Machine-learning estimates, not calculations

La(111) [Fm-3m] with a Ti(10-10) [P6_3/mmc] overlayer
functional: surrogate r2SCAN+rVV10
work of separation (WoS): 2.7 J m⁻²

TaMoN(001) [P4/nmm] with a Cr5B3(112) [I4/mcm] overlayer
functional: surrogate r2SCAN+rVV10
work of separation (WoS): 3.17 J m⁻²

Fm-3m PrH2(111) on I4/m Ti5Se4(100)
functional: surrogate r2SCAN+rVV10
work of separation (WoS): 0.86 J m⁻²

ZnF2(100) [P4_2/mnm] with a LaPd3(100) [Pm-3m] overlayer
functional: surrogate r2SCAN+rVV10
remark: this method failed a lab check: work of separation
work of separation (WoS): 1.46 J m⁻²

I4/m Ti4O5(101) on R-3m RbLaO2(0001)
functional: surrogate r2SCAN+rVV10
remark: this method failed a lab check: work of separation
work of separation (WoS): 0.43 J m⁻²

AlN(0001)B [P6_3mc] with a SiC(111)B [F-43m] overlayer
functional: surrogate r2SCAN+rVV10
work of separation (WoS): 3.44 J m⁻²

Ag2SiS3(001) [P2_1/c] with a HgCdTe2(100) [P-4m2] [zincblende (110)] overlayer
functional: surrogate r2SCAN+rVV10
work of separation (WoS): 0.33 J m⁻²

Sr2GeSe4(100) [Ama2] with a Co(0001) [P6_3/mmc] overlayer
functional: surrogate r2SCAN+rVV10
remark: this method failed a lab check: work of separation
work of separation (WoS): 0.89 J m⁻²

Pt3Sn(111) on V-ended SrVO3(001) (cubic perovskite structure)
functional: surrogate r2SCAN+rVV10
remark: this method has passed no lab check, and failed one on pairs that react
interfacial cleavage energy: 1.2 J m⁻²

Y2C(0001) [R-3m] with a NdCd(110) [Pm-3m] overlayer
functional: surrogate r2SCAN+rVV10
work of separation (WoS): 1.91 J m⁻²

R-3m NaTmS2(10-14) on Fd-3m MgIn2S4(100)
functional: surrogate r2SCAN+rVV10
work of separation (WoS): 0.57 J m⁻²

RbNdSe2(10-14) [R-3m] with a Li2Te(110) [Fm-3m] overlayer
functional: surrogate r2SCAN+rVV10
work of separation (WoS): 0.46 J m⁻²

Fm-3m ScSe(100) on Fm-3m ScB12(100)
functional: surrogate r2SCAN+rVV10
work of separation (WoS): 2.28 J m⁻²

Bi(01-12) [R-3m] with an Au(100) [Fm-3m] overlayer
functional: surrogate r2SCAN+rVV10
work of separation (WoS): 1.6 J m⁻²

Li(100) [Im-3m] with a HoTl(110) [Pm-3m] overlayer
functional: surrogate r2SCAN+rVV10
work of separation (WoS): 1.48 J m⁻²

CuZn(110)/Si2N2O(010) interface
functional: surrogate r2SCAN+rVV10
remark: this method failed its lab check
interfacial cleavage energy: 1.79 J m⁻²

MoO2(100) [P2_1/c] with a Pt(100) [Fm-3m] overlayer
functional: surrogate r2SCAN+rVV10
work of separation (WoS): 2.09 J m⁻²

CrO2(110) [P4_2/mnm] with a TaB2(10-11) [P6/mmm] overlayer
functional: surrogate r2SCAN+rVV10
work of separation (WoS): 1.94 J m⁻²

TaN(10-10) [P-6m2] with a PdAs2(111) [Pa-3] overlayer
functional: surrogate r2SCAN+rVV10
work of separation (WoS): 1.35 J m⁻²

SrAgP(10-10) [P6_3/mmc] with a NiSb(10-11) [P6_3/mmc] overlayer
functional: surrogate r2SCAN+rVV10
remark: this method failed a lab check: work of separation
work of separation (WoS): 1.46 J m⁻²

InTe(111) [Fm-3m] with a ZrB12(100) [Fm-3m] overlayer
functional: surrogate r2SCAN+rVV10
work of separation (WoS): 1.52 J m⁻²

ZrSi2(001) [Cmcm] with a VN(100) [Fm-3m] overlayer
functional: surrogate r2SCAN+rVV10
work of separation (WoS): 1.77 J m⁻²

I4/mmm Pt2Si(101) on P6/mmm NbB2(0001)
functional: surrogate r2SCAN+rVV10
work of separation (WoS): 4.2 J m⁻²

Pd2Ge(11-21) [P-62m] with a Nb5Si3(101) [I4/mcm] overlayer
functional: surrogate r2SCAN+rVV10
work of separation (WoS): 3.56 J m⁻²

Ti3AlC2(0001) [P6_3/mmc] with a Sc5Si3(0001) [P6_3/mcm] overlayer
functional: surrogate r2SCAN+rVV10
work of separation (WoS): 3.44 J m⁻²

Fd-3m ZrMo2(111) on Fm-3m PbF2(111)
functional: surrogate r2SCAN+rVV10
remark: this method failed a lab check: work of separation
work of separation (WoS): 2.1 J m⁻²

AlAs(111)A [F-43m] with a FePt(101) [P4/mmm] overlayer
functional: surrogate r2SCAN+rVV10
remark: this method failed a lab check: work of separation
work of separation (WoS): 1.85 J m⁻²

P6222 TaGe2(10-10) on Pm-3m ScRh3(111)
functional: surrogate r2SCAN+rVV10
work of separation (WoS): 3.88 J m⁻²

Li3Sb(111) [Fm-3m] with a TiAl3(101) [I4/mmm] overlayer
functional: surrogate r2SCAN+rVV10
remark: this method failed a lab check: work of separation
work of separation (WoS): 1.29 J m⁻²

Si(110) [Fd-3m] with a Cu(110) [Fm-3m] overlayer
functional: surrogate r2SCAN+rVV10
remark: this method failed a lab check: work of separation
work of separation (WoS): 2.94 J m⁻²

YCu5(10-10) [P6/mmm] with a Co(0001) [P6_3/mmc] overlayer
functional: surrogate r2SCAN+rVV10
work of separation (WoS): 3.25 J m⁻²

Co2FeAl(110) [Fm-3m] with an YSi2(001) [I4_1/amd] overlayer
functional: surrogate r2SCAN+rVV10
work of separation (WoS): 3.08 J m⁻²